At the ML-DFT-r2SCAN level, Zr18Ti6IrRu3Pt4 (Amm2) shows a shear modulus of elasticity of 45.7 GPa.
At the ML-DFT-r2SCAN level, AlAs4Sn3 (Cmmm) shows a shear modulus of elasticity of 41.9 GPa.
At the ML-r2SCAN+U level, FeO4Rb2Sc (I-4) shows a shear modulus of elasticity of 21.6 GPa.
According to ML-DFT-r2SCAN, Na2MgPt3 (Cmce) has a shear modulus of elasticity of 36.7 GPa.
According to ML-DFT-r2SCAN, La2PtZn3 (Pmm2) has a shear modulus of elasticity of 18.7 GPa.
According to ML-r2SCAN+rVV10, SbPoBr (P3m1) has a shear modulus of elasticity of 12.6 GPa.
At the ML-r2SCAN+rVV10 level, Cs2Se3Sn (P-1) shows a shear modulus of elasticity of 5.7 GPa.
According to ML-DFT-r2SCAN, C15Ca6CsTi6 (P-31m) has a shear modulus of elasticity of 48.0 GPa.
At the ML-DFT-r2SCAN level, Br9Cl6Hf40O10 (Imm2) shows a shear modulus of elasticity of 38.8 GPa.
According to ML-DFT-r2SCAN, InNYZr2 (P4/mmm) has a shear modulus of elasticity of 60 GPa.
According to ML-DFT-r2SCAN, La2O3 (R-3c) has a shear modulus of elasticity of 40.3 GPa.
At the ML-DFT-r2SCAN level, AlHfTi (Imma) shows a shear modulus of elasticity of 75 GPa.
According to ML-DFT-r2SCAN, CoNSiSr (P4/nmm) has a shear modulus of elasticity of 64 GPa.
At the ML-DFT-r2SCAN level, N3Nb4O5 (Pmm2) shows a shear modulus of elasticity of 75 GPa.
At the ML-DFT-r2SCAN level, CoMn3Pt4Te16 (I-4) shows a shear modulus of elasticity of 18.6 GPa.
At the ML-DFT-r2SCAN level, Ca4CuPd (C2/c) shows a shear modulus of elasticity of 12.4 GPa.
At the ML-DFT-r2SCAN level, Pt2Al3Si (P4/nmm) shows a shear modulus of elasticity of 34.5 GPa.
According to ML-r2SCAN+rVV10, Br5CaCsHg (C2/c) has a shear modulus of elasticity of 5.5 GPa.
According to ML-DFT-r2SCAN, Ca2MgS3 (P3_221) has a shear modulus of elasticity of 40.5 GPa.
According to ML-DFT-r2SCAN, CaIn4LaPd2 (Amm2) has a shear modulus of elasticity of 28.1 GPa.
According to ML-r2SCAN+U, F8MnNa2 (C2/m) has a shear modulus of elasticity of 11.9 GPa.
At the ML-DFT-r2SCAN level, Zr7Ta8ZnC16 (P-1) shows a shear modulus of elasticity of 204 GPa.
At the ML-DFT-r2SCAN level, Al7InSb8Te8Zn8 (P2_1) shows a shear modulus of elasticity of 26.3 GPa.
According to ML-DFT-r2SCAN, CaLi2Mn4NaO16SrY3 (P1) has a shear modulus of elasticity of 84 GPa.